{"formula": "monolayer MoS2 on Cr(110)", "xc": "ML-r2SCAN+rVV10", "work of adhesion W_adh for rigid separation [J/m2]": 2.08}
{"formula": "single-layer MoSe₂ contacted by AuIn₂(111)", "xc": "ML-r2SCAN+rVV10", "work of adhesion W_adh for rigid separation [J/m2]": 0.44}
{"formula": "single-layer h-BN contacted by ZrN(100)", "xc": "ML-r2SCAN+rVV10", "work of adhesion W_adh for rigid separation [J/m2]": 0.47}
{"formula": "single-layer WSi₂N₄ contacted by IrO₂(110)", "xc": "ML-r2SCAN+rVV10", "work of adhesion W_adh for rigid separation [J/m2]": 0.55}
{"formula": "single-layer BiOI contacted by PdBi₂", "xc": "ML-r2SCAN+rVV10", "work of adhesion W_adh for rigid separation [J/m2]": 0.29}
{"formula": "single-layer PtS₂ contacted by NbN(100)", "xc": "ML-r2SCAN+rVV10", "work of adhesion W_adh for rigid separation [J/m2]": 1.98}
{"formula": "monolayer Bi2Se3 on Tl(10-10)", "xc": "ML-r2SCAN+rVV10", "work of adhesion W_adh for rigid separation [J/m2]": 0.49}
{"formula": "single-layer ZrS₂ contacted by Ag(110)", "xc": "ML-r2SCAN+rVV10", "work of adhesion W_adh for rigid separation [J/m2]": 0.92}
{"formula": "single-layer ZrSe₂ contacted by TaSe₂", "xc": "ML-r2SCAN+rVV10", "work of adhesion W_adh for rigid separation [J/m2]": 0.26}
{"formula": "single-layer MoSe₂ contacted by Mo(111)", "xc": "ML-r2SCAN+rVV10", "work of adhesion W_adh for rigid separation [J/m2]": 1.67}
{"formula": "monolayer MoSe2 on ZrSiS", "xc": "ML-r2SCAN+rVV10", "work of adhesion W_adh for rigid separation [J/m2]": 0.30}
{"formula": "single-layer PdS₂ contacted by ZrSiTe", "xc": "ML-r2SCAN+rVV10", "work of adhesion W_adh for rigid separation [J/m2]": 0.27}
{"formula": "single-layer ZrS₂ contacted by Ta(111)", "xc": "ML-r2SCAN+rVV10", "work of adhesion W_adh for rigid separation [J/m2]": 2.98}
{"formula": "single-layer SnO contacted by Au(111)", "xc": "ML-r2SCAN+rVV10", "work of adhesion W_adh for rigid separation [J/m2]": 1.12}
{"formula": "single-layer phosphorene contacted by Cu(100)", "xc": "ML-r2SCAN+rVV10", "work of adhesion W_adh for rigid separation [J/m2]": 1.61}
{"formula": "single-layer MoTe₂ contacted by VSe₂", "xc": "ML-r2SCAN+rVV10", "work of adhesion W_adh for rigid separation [J/m2]": 0.34}